Machine-learning estimates, not calculations

* baddeleyite-type HfO2, Ti-on-Hf substitution paired with an interstitial H atom at nearest-neighbour distance: surrogate HSE06 equilibrium binding energy at mid-gap 0.2 eV
* wurtzite GaN, Mg at a Ga site paired with a P_Ga substitution: ML-estimated HSE06 charge-neutral pair binding energy 3.77 eV
* 4H-SiC, Si on C's site next to interstitial Cu: ML-HSE06 binding energy of the -1 complex 0.47 eV
* β-Ga2O3, substitutional Mo on the Ga sublattice next to a Ti atom occupying a Ga site: ML-predicted HSE06 binding energy associated with Mo_Ga(+3) + Ti_Ga(+1) → Mo_Ga–Ti_Ga(+4) -1 eV
* alpha-Al2O3 (space group R-3c), B_Al-P_O pair: ML-HSE06 binding energy of the pair in charge state +5 3.15 eV